Estimated by a model fitted to DFT

surrogate r²SCAN+rVV10 gives HfSe<sub>2</sub>(0001) (P-3m1) covered by LaBO<sub>3</sub>(100) (Pnma) a work of separation (WoS) of 0.36 J m-2. surrogate r²SCAN+rVV10 gives Pmmn Cu3Sn(001) on P21/c NdSe2(100) (remark: this method failed a lab check: work of separation) a work of separation (WoS) of 0.75 J m-2. surrogate r²SCAN+rVV10 gives Fm-3m La(100) on Pm-3m ThRh3(110) a work of separation (WoS) of 4.34 J m-2. surrogate r²SCAN+rVV10 predicts that P63mc CdBr2(0001) [4H polytype] on I-42d CuGaSe2(101) has a work of separation (WoS) of 0.19 J m-2. surrogate r²SCAN+rVV10 gives P63/mcm Zr5Si3(10-10) on Ia-3 La2O3(110) (remark: this method failed a lab check: work of separation) a work of separation (WoS) of 1.84 J m-2. surrogate r²SCAN+rVV10 gives P41212 SiO2(100) on Pm-3m RbAu(110) a work of separation (WoS) of 1.82 J m-2. surrogate r²SCAN+rVV10 gives BaTiO<sub>3</sub>(100) (Amm2) covered by WN(10-10) (P-6m2) (remark: this method failed a lab check: work of separation) a work of separation (WoS) of 1.52 J m-2. surrogate r²SCAN+rVV10 gives Rb<sub>2</sub>CaH<sub>4</sub>(001) (I4/mmm) covered by Rh(100) (Fm-3m) (remark: this method failed a lab check: work of separation) a work of separation (WoS) of 1.15 J m-2. surrogate r²SCAN+rVV10 predicts that ScS(100) (Fm-3m) covered by RhSi(100) (P2<sub>1</sub>3) has a work of separation (WoS) of 1.7 J m-2. surrogate r²SCAN+rVV10 gives TiO<sub>2</sub>(100) (P4<sub>2</sub>/mnm) covered by LiPd(0001) (P-6m2) (remark: this method failed a lab check: work of separation) a work of separation (WoS) of 2.16 J m-2. surrogate r²SCAN+rVV10 gives Pm-3m Ni3Si(100) on P6/mmm LaZn5(11-21) a work of separation (WoS) of 3.74 J m-2. surrogate r²SCAN+rVV10 gives GeTe(111) (Fm-3m) covered by AgAlTe<sub>2</sub>(101) (I-42d) a work of separation (WoS) of 0.46 J m-2. surrogate r²SCAN+rVV10 gives La<sub>2</sub>Zr<sub>2</sub>O<sub>7</sub>(110) (Fd-3m) covered by GeSe(001) (Pnma) a work of separation (WoS) of 0.6 J m-2. surrogate r²SCAN+rVV10 predicts that C2/m Sr2Ru3O10(10-1) on Fm-3m Co2FeAl(100) has a work of separation (WoS) of 4 J m-2. surrogate r²SCAN+rVV10 predicts that a Mg(0001) coating on TaSi<sub>2</sub>(11−21) (remark: this method has passed no lab check, and failed one on pairs that react) has an interfacial cleavage energy of 2.04 J m-2. surrogate r²SCAN+rVV10 predicts that PbI<sub>2</sub>(0001) (P6<sub>3</sub>mc) [4H polytype] covered by ZrGe<sub>2</sub>(010) (Cmcm) (remark: this method failed a lab check: work of separation) has a work of separation (WoS) of 0.69 J m-2.